Estimates from a network trained on simulations for known or invented materials (not simulated directly).

Q: What does ML-r2SCAN meta-GGA give for TaPt2 on an In2AsP(001) substrate?
A: The interfacial energy per unit area (γ_int) is 0.97 J m⁻².

Q: What does ML-r2SCAN meta-GGA give for Lu on a ZnO(000-1) substrate?
A: The interfacial energy per unit area (γ_int) is -7.10 J m⁻².

Q: What does ML-r2SCAN meta-GGA give for Sc2Sb on an AlSb(110) substrate?
A: The interfacial energy per unit area (γ_int) is 0.11 J m⁻².

Q: What does ML-r2SCAN meta-GGA give for PdGe on Ge(111)?
A: The interfacial energy per unit area (γ_int) is 0.81 J m⁻².

Task: estimate the ML-r2SCAN meta-GGA result for MnSi on an α-Ga2O3(11-20) substrate.
Answer: interfacial energy per unit area (γ_int) 0.62 J m⁻²

Q: What does ML-r2SCAN meta-GGA give for Pt2Sn3 on an O-terminated diamond(110) substrate?
A: The interfacial energy per unit area (γ_int) is 1.56 J m⁻².

Q: What does ML-r2SCAN meta-GGA give for ZrVSi on an AlGaN2(000-1) substrate?
A: The interfacial energy per unit area (γ_int) is 0.38 J m⁻².

Q: What does ML-r2SCAN meta-GGA give for RuB2 on a ZnS(001) substrate?
A: The interfacial energy per unit area (γ_int) is 1.76 J m⁻².

Task: estimate the ML-r2SCAN meta-GGA result for Ru2Si on a Ge(001) substrate.
Answer: interfacial energy per unit area (γ_int) 0.80 J m⁻²

Task: estimate the ML-r2SCAN meta-GGA result for Ti2Pd3 on a Si(111) substrate, with segregated Be.
Answer: interfacial energy per unit area (γ_int) 0.00 J m⁻²

Q: What does ML-r2SCAN meta-GGA give for Hf5Si3 on a β-Ga2O3(100) substrate?
A: The interfacial energy per unit area (γ_int) is -2.23 J m⁻².

Task: estimate the ML-r2SCAN meta-GGA result for RuB2 on AlSb(001).
Answer: interfacial energy per unit area (γ_int) 1.14 J m⁻²

Task: estimate the ML-r2SCAN meta-GGA result for Nb3Pb on an AlGaN2(10-10) substrate.
Answer: interfacial energy per unit area (γ_int) 1.14 J m⁻²

Q: What does ML-r2SCAN meta-GGA give for YRh on an AlSb(110) substrate?
A: The interfacial energy per unit area (γ_int) is -0.16 J m⁻².

Task: estimate the ML-r2SCAN meta-GGA result for CoAl on an AlN(10-10) substrate.
Answer: interfacial energy per unit area (γ_int) 2.44 J m⁻²

Q: What does ML-r2SCAN meta-GGA give for Sc3CoC4 on an InAs(110) substrate?
A: The interfacial energy per unit area (γ_int) is -0.13 J m⁻².